Surrogate-model predictions:

Fe3Ni5Al (space group Cmmm); ML-r²SCAN; ħω_p (max): 5.54 eV